- BaNb4O11 in No. 182, point defect V_O, in the growth that favours it most: ML-r²SCAN with HSE06 band edges (remark: further charges may be stable) formation energy with the Fermi level at midgap -1.4 eV
- LaNbO4 in P2/c, interstitial Nb, in the growth that favours it most: ML-r²SCAN with HSE06 band edges (remark: further charges may be stable) formation energy with the Fermi level at midgap 0.5 eV
- AgCd2GaTe4 in No. 121, point defect Cd_Ga, in the growth that favours it most: ML-r²SCAN+rVV10 with HSE06 band edges (remark: further charges may be stable) formation energy with the Fermi level at midgap 0.2 eV
- Sc2CF2 in No. 164, point defect O_F, in the growth that favours it most: ML-r²SCAN+rVV10 with HSE06 band edges (remark: further charges may be stable) formation energy with the Fermi level at midgap 0.9 eV
- LaN in Fm-3m, interstitial N, in the growth that favours it most: ML-r²SCAN with HSE06 band edges (remark: further charges may be stable) formation energy with the Fermi level at midgap 1.7 eV
- K2Ca6Si4O15 in P2/c, Ca vacancy, in the growth that favours it most: ML-r²SCAN with HSE06 band edges (remark: further charges may be stable) formation energy with the Fermi level at midgap -0.5 eV
- LaTaO4 in No. 14, point defect H_i: an ML model of the study of a defect (r²SCAN, against HSE06's band edges) (remark: further charges may be stable) E_form (mid-gap Fermi level, growth conditions favoring the defect) 0.1 eV
- Ge2SnSb3 in No. 12, point defect Mg_Sb, in the growth that favours it most: ML-r²SCAN+rVV10 with HSE06 band edges (remark: further charges may be stable) formation energy with the Fermi level at midgap 1.3 eV
- Ga2TeS2 in No. 9, point defect P_S, in the growth that favours it most: ML-r²SCAN+rVV10 with HSE06 band edges (remark: further charges may be stable) formation energy with the Fermi level at midgap 0.6 eV
- Sr2Cd4HgAs2S10 in No. 129, point defect V_S, in the growth that favours it most: ML-r²SCAN+rVV10 with HSE06 band edges (remark: further charges may be stable) formation energy with the Fermi level at midgap 1.0 eV
- Ca3MgO4 in No. 65, point defect Cl_O, in the growth that favours it most: ML-r²SCAN with HSE06 band edges (remark: further charges may be stable) formation energy with the Fermi level at midgap 0.4 eV
- CuGaOS in No. 14, point defect Li_i: an ML model of the study of a defect (r²SCAN, against HSE06's band edges) (remark: further charges may be stable) E_form (mid-gap Fermi level, growth conditions favoring the defect) 1.4 eV
- Rb2ThBr6 in Fm-3m, Ba on Rb's site, in the growth that favours it most: ML-r²SCAN+rVV10 with HSE06 band edges (remark: further charges may be stable) formation energy with the Fermi level at midgap -0.6 eV
- beta-Zn(OH)Cl, point defect F_O, in the growth that favours it most: ML-r²SCAN with HSE06 band edges (remark: further charges may be stable) formation energy with the Fermi level at midgap 1.0 eV
- Sr6SnO8 in No. 225, point defect O_i, in the growth that favours it most: ML-r²SCAN with HSE06 band edges (remark: further charges may be stable) formation energy with the Fermi level at midgap 1.5 eV
- GaP in No. 186, point defect Ge_Ga: an ML model of the study of a defect (r²SCAN, against HSE06's band edges) (remark: further charges may be stable) E_form (mid-gap Fermi level, growth conditions favoring the defect) 0.4 eV